Machine-learning estimates, not calculations

| Crystal | Functional | Remark | Work of separation [J/m²] |
|---|---|---|---|
| Rh(001)/rock salt-structured ZrN(001) | ML-predicted r2SCAN+rVV10 | this method has passed no lab check, and failed one on pairs that react | 3.89 |
| Nb3B4(001) [Immm]/HgIn(01-12) [R-3m] interface | ML-predicted r2SCAN+rVV10 | - | 2.6 |